Predictions of a model fitted to DFT for possibly hypothetical materials:

formula & symmetry & case & functional & remark & result \\
\hline
melt-quenched amorphous SiScON (27.2 at.% Si, 12.2 at.% Sc, 36.4 at.% O and 24.2 at.% N) & - & - & ML-HSE06 hybrid DFT & a learned potential made the glass & estimated gap with tail states 4.15 eV \\
fcc palladium & - & S in dilute solid solution & ML-r2SCAN meta-GGA & - & heat of solution from its element 0.29 eV \\
Al10In3Ga2Bi5As10 & P-1 & - & ML-r2SCAN+rVV10, quasi-harmonic to first order & - & mean linear thermal expansion at 300 K by r2SCAN 5.7 10⁻⁶/K \\
amorphous Zr40Bi38Te22 oxide & - & - & ML-r2SCAN with HSE06's shift & a learned potential made the glass; this method failed a lab check & estimated Tauc gap 3.66 eV \\